Estimates from a network trained on simulations for possibly hypothetical materials

[ML-r2SCAN+rVV10] As6Ge5O25 (R-3): average electron effective mass = 0.5 m_e